# Values estimated by a neural network for known or invented materials (not simulated directly)

Crystal & Symmetry & Method & B_0 [GPa] \\
\hline
As8OS5 & #1 & ML-r2SCAN+rVV10 & 11.3 \\
Al6FeSc6Tb4V & #5 & ML-r²SCAN & 70 \\
FeIrGe & Pnma & ML-r²SCAN & 187 \\
Cu2ZnSi & P212121 & ML-r²SCAN & 133 \\